CuTaO3F (space group P-1, triclinic) | ML-DFT (r2SCAN) | high-frequency dielectric constant: 4.17
TiFe6Ga5 (space group Cmmm, orthorhombic) | ML-DFT (r2SCAN) | E_form: -0.09 eV per atom
SrO3 (space group Aea2, orthorhombic), substitutional Li on the Sr site (Li(Sr)) | an ML model of the study of a defect (r2SCAN, against HSE06's band edges, with one trapped carrier's self-interaction removed) (remark: further charges may be stable) | energy of formation of the defect with the Fermi energy at the gap centre, in the growth limit that favours it: -0.21 eV
Nb2S9 (space group P-1), C on S's site | ML-hybrid DFT (HSE06) (remark: further charges may be stable) | (-/0) charge transition level above the VBM: 1.16 eV